Estimates, from a fitted model

Columns: ML-estimated elastic constant C12 [gigapascals]; ML-estimated volume per atom [Å³]; ML-estimated bulk modulus [GPa]; ML-estimated highest phonon frequency [cm⁻¹]
Cr5 Si2 [P4₁2₁2]: 84, 11.90, 167, 440
Ir1 Se1: 107, 16.82, 159, 210
Ag1 Bi1 Br6 Rb2: 18.4, 35.2, 23.4, 179
B6 Sc1: 28.2, 9.16, 174, 1286
SeBr6: 6.4, 33.4, 9.6, 284
Cu2SiO4: 105, 10.56, 96, 955
B2 Co2 Dy1 N1 [I4/mmm]: 135, 10.54, 203, 943
Fe0.86Mn0.14: 107, 12.08, 139, 311
Mg₀.₃₄Nb₀.₆₆PbO₃ [Pm-3m]: 77, 13.31, 104, 802
Br1 Ta3: 96, 19.13, 100, 218
Ge1 O4 Pd2: 127, 11.50, 167, 740
Cl1 Co1: 28.8, 18.67, 30.2, 294
Er3Co29Si4Au10: 116, 13.50, 175, 368
Cd2 Si1: 41.6, 21.9, 63, 208
Cl2 F14 K2 Ni3: 18.6, 14.42, 26.2, 711
Sc₀.₂₅Fe₂.₆₇₅Ca₀.₀₈₁Mg₀.₀₆₉Al₁.₉Si₃O₁₂ [Ia-3d]: 112, 9.66, 179, 1026